Machine-learning estimates, not calculations

Formula & Space group & System & Theory & Remark & Result \\
\hline
monoclinic HfO2 & - & nearest-neighbour configuration of the Ba_Hf substitutional defect and one Be atom in an interstitial position & ML-predicted HSE06 & shallow levels aren't counted & energy of the 0/-2 transition above the valence band top 4.79 eV \\
α-quartz SiO2 & - & 1NN complex of a single Zn atom replacing Si with K occupying one Si site & ML-HSE06 & shallow levels aren't counted & transition level above valence band (+2/+1) 0.01 eV \\
zinc-blende AlAs & F-43m & single P atom replacing As with Ni at an interstitial site as its nearest neighbour & surrogate HSE06 & shallow levels aren't counted & thermodynamic charge transition level (+1/0) from the valence band 0.48 eV \\
β-Ga2O3 & - & K_i interstitial paired with an O interstitial & ML-predicted HSE06 & shallow levels aren't counted & thermodynamic charge transition level (+1/-1) from the valence band 2.67 eV \\
germanium & - & one Na atom in an interstitial position with Mn on the Ge sublattice as its nearest neighbour & estimated HSE06 & shallow levels aren't counted & location of ε(+1/0) above the valence band edge 0.27 eV \\
alpha-GaN & - & Nb on Ga's site next to Y on Ga's site & ML-HSE06 & shallow levels aren't counted & energy of the +2/+1 transition above the valence band top 2.1 eV \\
α-Al2O3 & - & one Re atom in place of a host Al atom and substitutional Li on the Al site side by side & surrogate HSE06 & shallow levels aren't counted & transition level above valence band (+2/+1) 1.58 eV \\
4H-SiC & - & Zn at a site normally held by Si with substitutional Hf on the C site as its nearest neighbour & ML-estimated HSE06 & shallow levels aren't counted & transition level above valence band (+3/+2) 0.05 eV \\
fluorite CaF2 & - & C on Ca's site next to interstitial O & surrogate HSE06 & shallow levels aren't counted & transition level above valence band (+4/+3) 0.52 eV \\
bixbyite In2O3 & Ia-3 & complex of N replacing an O atom and a Cr_i interstitial & estimated HSE06 & shallow levels aren't counted & ε(+6/+5) referenced to the valence band edge 0.24 eV \\
bixbyite Y2O3 & - & nearest-neighbor pair of a Ga_O substitution and F on the O site & ML-estimated HSE06 & shallow levels aren't counted & transition level above valence band (+2/+1) 2.77 eV \\
diamond & - & B_C-H_i pair & ML-predicted HSE06 & shallow levels aren't counted & ε(-1/-2) − E_V 5.05 eV \\
sinoite (Si2N2O) & - & complex of a B_Si substitution and a Zn atom occupying a Si site & ML-estimated HSE06 & shallow levels aren't counted & transition level above valence band (-2/-3) 3.26 eV \\
monoclinic ZrO2 & - & Sn on Zr's site next to interstitial Mn & estimated HSE06 & shallow levels aren't counted & location of ε(0/-1) above the valence band edge 4.13 eV \\
zinc-blende GaAs & - & Ti_Ga substitution beside C replacing an As atom & estimated HSE06 & shallow levels aren't counted & 0/-1 level relative to the VBM 0.98 eV \\
h-BN & P63/mmc & Se_N-Na_i pair & ML-HSE06 & shallow levels aren't counted & +2/0 thermodynamic level (from VBM) 3.27 eV \\
wurtzite AlN & P63mc & Li on Al's site next to Nb on Al's site & estimated HSE06 & shallow levels aren't counted & (+2/+1) level measured from the valence band maximum 0.19 eV \\
bulk 2H-MoS2 & - & N in place of one S atom paired with a Zr atom occupying a Mo site & ML-predicted HSE06 & shallow levels aren't counted & location of ε(-2/-3) above the valence band edge 1.27 eV \\
CuAu-type InGaAs2 & - & F substituting for As immediately neighbouring Sn substituting for In, an ordered alloy & surrogate HSE06 & shallow levels aren't counted & transition level above valence band (+1/-1) 0.62 eV \\
rock-salt MgO & - & nearest-neighbor pair of Li in place of one Mg atom and Ge on the Mg site & ML-HSE06 & shallow levels aren't counted & +1/-1 level, VBM-referenced 4.67 eV \\
silicon & - & Pt on Si's site next to interstitial Cl & ML-estimated HSE06 & shallow levels aren't counted & E(0/-1) − E_VBM 0.93 eV \\
crystalline InGaZnO4, with Ga and Zn ordered in rows & - & Be_Ga-O_i pair & surrogate HSE06 & shallow levels aren't counted & location of ε(+1/0) above the valence band edge 0.72 eV \\
SiGe, ordered as zinc blende (the real alloy is random) & - & nearest-neighbor pair of a Be atom at an interstitial site and C at a Si site & ML-HSE06 & shallow levels aren't counted & +1/0 thermodynamic level (from VBM) 0.2 eV \\
zinc-blende CdTe & - & Hf_Cd-Cl_i pair & ML-estimated HSE06 & shallow levels aren't counted & energy of the +3/+1 transition above the valence band top 0.03 eV \\
β-Si3N4 & - & extra H atom between lattice sites in the first coordination shell of substitutional In on the Si site & surrogate HSE06 & shallow levels aren't counted & E(0/-2) − E_VBM 4 eV \\
HfZrO4 & Pc & nearest-neighbor pair of a La_Zr substitution and substitutional cadmium on the zirconium sublattice, an ordered alloy & ML-estimated HSE06 & shallow levels aren't counted & +2/+1 level relative to the VBM 0.29 eV \\
ceria (CeO2) & Fm-3m & scandium at a cerium site paired with tellurium in place of one oxygen atom & ML-predicted HSE06 & shallow levels aren't counted & energy of the +3/+1 transition above the valence band top 1.27 eV \\
c-BAs & - & S occupying one As site immediately neighbouring substitutional Te on the As site & estimated HSE06 & shallow levels aren't counted & ε(+2/0) referenced to the valence band edge 1.23 eV \\
bixbyite Sc2O3 & - & substitutional Ta on the Sc site immediately neighbouring Lu on the Sc sublattice & ML-HSE06 & shallow levels aren't counted & (+1/0) level measured from the valence band maximum 4.69 eV \\
rutile GeO2 & P42/mnm & Si-on-O substitution adjacent to an interstitial Na atom & surrogate HSE06 & shallow levels aren't counted & position of the +1/0 level above the VBM 2.4 eV \\
hafnon, HfSiO4 & - & complex of C in place of one O atom and W substituting for Hf & estimated HSE06 & shallow levels aren't counted & -1/-2 charge-state transition energy above the VBM 4.93 eV \\